# A fitted model's guesses for real and hypothetical materials (not simulated directly)

Fm-3m Ca(110) on R3m InSe(0001); ML-r2SCAN+rVV10 with HSE06 band edges (remark: this method failed a lab check); Ec − EF at the interface: 0.61 eV
CuNaRbO2 (Immm, #71); ML-r2SCAN; estimated electronic band gap: 1.08 eV
bilayer LuOBr; ML-r2SCAN+rVV10 (remark: this method failed a lab check); W_sep: 0.272 J/m2
PtGd2Se5 (I4_1/a, #88); ML-r2SCAN; estimated electronic band gap: 0.35 eV
(114)-oriented SnClBr surface (I-42d, #122); ML-r2SCAN+rVV10; ionization energy: 6.52 eV
GaP0.375As0.625–MgS heterointerface on a (001) GaAs substrate; ML-HSE06 with spin–orbit coupling (remark: this method failed a lab check); VBM of GaAs0.625P0.375 relative to MgS: 2.42 eV
AuPd5BiAgNi2Sc10 (F-43m, #216); ML-r2SCAN; formation energy per atom: -0.70 eV per atom
RhW–amorphous SiO2 interface; ML-r2SCAN (remark: a learned potential made the glass); rigid work of separation: 0.97 J/m2
Sr3Cu2In3 (C2/m), Sr migration by the vacancy mechanism, path: the easiest; ML-r2SCAN on a learned potential's paths; diffusion barrier: 0.55 eV
V (Pm-3n), dilute Sn solute; ML-r2SCAN; solution enthalpy referenced to the pure solute element: -0.45 eV
Ba9V6Ge6Pt2 (P4_2mc, #105), Ge–V antisite pair, charge: 0; ML-r2SCAN; formation energy of a pair of neighbouring anti-site defects: 1.98 eV
amorphous SiMgOxNy (Si:Mg = 51:49, O:N = 48:52); ML-r2SCAN (remark: a learned potential made the glass); DC dielectric constant: 9.3
PuLuRa2O6 (Fm-3m, #225); ML-r2SCAN+U; elastic shear modulus: 74 GPa
(401)-oriented BiAg5Se5 surface (C2/m, #12); ML-r2SCAN; E_ads(H) from r2SCAN: -0.10 eV
CrSc5B3C3 (C2/m, #12); ML-r2SCAN; elastic shear modulus: 102 GPa
orthorhombic CrTmO3; ML-r2SCAN+U+rVV10; elastic shear modulus: 113 GPa